Surrogate-model predictions

Q: What does surrogate HSE06 give for the Br_O-Mg_Hf complex in monoclinic HfO2 (remark: shallow levels aren't counted)?
A: The position of the +1/-1 level above the VBM is 1.48 eV.

Task: estimate the ML-HSE06 result for a nearest-neighbor pair of a hydrogen atom at an interstitial site and a vacant oxygen site in cubic CeO2 (remark: shallow levels aren't counted).
Answer: ε(+3/+1) referenced to the valence band edge 2.19 eV

Task: estimate the ML-HSE06 result for P at a site normally held by O and one Ge atom in place of a host Zr atom on neighbouring sites in Hf0.5Zr0.5O2 in hafnia's polar orthorhombic form, with Hf and Zr in alternate (001) planes (remark: shallow levels aren't counted).
Answer: transition level above valence band (+3/+1) 2.73 eV

Q: What does ML-predicted HSE06 give for the Be_Al substitutional defect and the V_O defect on neighbouring sites in α-Al2O3 (remark: shallow levels aren't counted)?
A: The E(+2/+1) − E_VBM is 0.41 eV.

Task: estimate the ML-predicted HSE06 result for C on O's site next to interstitial Cl in β-Ga2O3 (C2/m) (remark: shallow levels aren't counted).
Answer: transition level above valence band (+1/0) 3.12 eV

Q: What does estimated HSE06 give for N on the As site paired with the As vacancy in zinc-blende BAs (remark: shallow levels aren't counted)?
A: The ε(0/-1) referenced to the valence band edge is 1.14 eV.

Task: estimate the ML-estimated HSE06 result for the As_In-Y_In pair in zinc-blende InP (remark: shallow levels aren't counted).
Answer: +1/0 level, VBM-referenced 0.84 eV

Q: What does ML-predicted HSE06 give for a nearest-neighbor pair of Sn on the Si site and Pd substituting for Si in silicon (remark: shallow levels aren't counted)?
A: The transition level above valence band (0/-1) is 0.97 eV.

Task: estimate the estimated HSE06 result for N on Se's site next to P on Se's site in 2H-WSe2 (remark: shallow levels aren't counted).
Answer: 0/-1 level relative to the VBM 0.47 eV

Q: What does surrogate HSE06 give for a Si_C substitution beside K substituting for Si in 4H-SiC (remark: shallow levels aren't counted)?
A: The ε(0/-1) − E_V is 1.47 eV.

Q: What does ML-HSE06 give for the nearest-neighbour configuration of the Cu_i defect and interstitial Li in monoclinic ZrO2 (remark: shallow levels aren't counted)?
A: The +3/+2 level relative to the VBM is 2.11 eV.

Task: estimate the surrogate HSE06 result for the Lu_Ga substitutional defect adjacent to the Ga monovacancy in CuAu-type InGaAs2 (an ordered alloy) (remark: shallow levels aren't counted).
Answer: -1/-2 ionization level above the VBM 0.39 eV

Task: estimate the ML-predicted HSE06 result for Na on B's site next to a vacancy of B in cubic BN (remark: shallow levels aren't counted).
Answer: thermodynamic charge transition level (-2/-3) from the valence band 3.82 eV

Task: estimate the ML-HSE06 result for iodine on the oxygen site paired with phosphorus in place of one silicon atom in Si2N2O (Cmc21) (remark: shallow levels aren't counted).
Answer: thermodynamic charge transition level (+2/0) from the valence band 3.1 eV

Q: What does estimated HSE06 give for the Na-on-Sr substitution next to C at a site normally held by O in tetragonal SrTiO3 (remark: shallow levels aren't counted)?
A: The (-1/-2) level measured from the valence band maximum is 2.8 eV.

Q: What does surrogate HSE06 give for the nearest-neighbour configuration of an interstitial Co atom and Br substituting for N in wurtzite AlN (P63mc) (remark: shallow levels aren't counted)?
A: The +3/+2 thermodynamic level (from VBM) is 3.35 eV.

Q: What does surrogate HSE06 give for substitutional Ca on the Ga sublattice paired with interstitial Co in wurtzite GaN (remark: shallow levels aren't counted)?
A: The ε(+1/0) above the valence band maximum is 1.95 eV.

Task: estimate the ML-predicted HSE06 result for a vacancy left by a missing Sb atom immediately neighbouring the N_Sb substitutional defect in zinc-blende GaSb (remark: shallow levels aren't counted).
Answer: ε(+1/-1) referenced to the valence band edge 0.36 eV

Task: estimate the surrogate HSE06 result for one Mn atom in an interstitial position as a nearest neighbour of As on the O sublattice in hafnon, HfSiO4 (remark: shallow levels aren't counted).
Answer: +8/+6 level relative to the VBM 0.43 eV

Task: estimate the ML-estimated HSE06 result for Be at an interstitial site adjacent to a vacancy on the Ge sublattice in α-Ge (remark: shallow levels aren't counted).
Answer: position of the -1/-2 level above the VBM 0.32 eV

Task: estimate the estimated HSE06 result for B on C's site next to interstitial Ni in cubic diamond (C) (remark: shallow levels aren't counted).
Answer: transition level above valence band (0/-1) 3.59 eV

Task: estimate the ML-HSE06 result for S on O's site next to interstitial N in rutile TiO2 (remark: shallow levels aren't counted).
Answer: energy of the 0/-1 transition above the valence band top 2.04 eV

Q: What does ML-HSE06 give for F on O's site next to P on Zn's site in zincite (ZnO) (remark: shallow levels aren't counted)?
A: The (+4/+2) level measured from the valence band maximum is 1.18 eV.

Task: estimate the ML-estimated HSE06 result for the 1NN complex of Al on the Si sublattice with the N_O substitutional defect in low quartz (SiO2) (remark: shallow levels aren't counted).
Answer: ε(+3/+2) above the valence band maximum 0.53 eV